Crystal & Space group & Functional & Root-mean-square Fermi velocity [×10⁵ m/s] \\
\hline
monoclinic SrPd₂Bi₂ & P2₁/m, No. 11 & ML-DFT (r2SCAN) & 5.72 \\
trigonal Sr₁₂Mg₃TiZn₁₄ & P3̄m1, No. 164 & ML-DFT (r2SCAN) & 3.14 \\
Ba2YHfO6 & Fm-3m & ML-DFT (r2SCAN) & 1.83 \\
cubic ZrBi & Pm3̄m, No. 221 & ML-DFT (r2SCAN) & 5.23 \\
orthorhombic ZrV₆Ga₆ & Immm, No. 71 & ML-DFT (r2SCAN) & 2.55 \\
tetragonal CoNbMnRu & P4mm, No. 99 & ML-DFT (r2SCAN) & 3.97 \\
YbLuV4Cu3O12 & Cm & ML-r2SCAN+U & 0.736 \\
rhombohedral CaCu₅In & R3̄m, No. 166 & ML-DFT (r2SCAN) & 6.14 \\
Rh8Pt3Ag & R-3m & ML-r2SCAN+rVV10 & 4.02 \\
monoclinic ZrV₃Au₂₀ & C2/m, No. 12 & ML-DFT (r2SCAN) & 3.35 \\
YRhIr2Ga4 & R-3m & ML-DFT (r2SCAN) & 5.76 \\
orthorhombic Ce₂Pd₄Sn₃ & Cmce, No. 64 & ML-DFT (r2SCAN) & 2.79 \\
Ti5GaCo2 & Immm & ML-DFT (r2SCAN) & 2.02 \\
triclinic SrPd₅Mo₃ & P1, No. 1 & ML-DFT (r2SCAN) & 2.50 \\
trigonal Tb₉Nd₃O₂ & P3̄m1, No. 164 & ML-DFT (r2SCAN) & 2.41 \\
cubic PrYRhAl & F4̄3m, No. 216 & ML-DFT (r2SCAN) & 4.77 \\
La2V12Si3PdSe13 & Cmcm & ML-DFT (r2SCAN) & 1.64 \\
tetragonal La₂AuGa₇ & P4mm, No. 99 & ML-DFT (r2SCAN) & 5.87 \\
tetragonal LaCuAgSi₂ & I4̄m2, No. 119 & ML-DFT (r2SCAN) & 7.76 \\
orthorhombic IrMn₃Pt₁₂ & C222, No. 21 & ML-DFT (r2SCAN) & 3.41 \\
monoclinic ScAu₅ & C2/m, No. 12 & ML-DFT (r2SCAN) & 6.68 \\
rhombohedral Mg₃Pd₃Hf & R3̄m, No. 166 & ML-DFT (r2SCAN) & 5.35 \\
La2Cu2Ga & C2/m & ML-DFT (r2SCAN) & 2.62 \\
monoclinic Sc₆GaTe₃S₂ & C2/m, No. 12 & ML-DFT (r2SCAN) & 4.16 \\